Estimated by a model fitted to DFT

When hexagonal WN (10-10) grown on trigonal CaI2 (0001) is calculated with ML-predicted r²SCAN+rVV10 (remark: this method failed a lab check: work of separation), the ideal work of separation is 0.29 J m-2.